Machine-learning estimates, not calculations

Within surrogate HSE06, Te on the O sublattice and Fe at an interstitial site side by side in rutile GeO2 (P42/mnm) is found to have a binding energy (positive if they attract) (Te_O(+2) + Fe_i(+2) → Te_O–Fe_i(+4)) of -0.48 eV.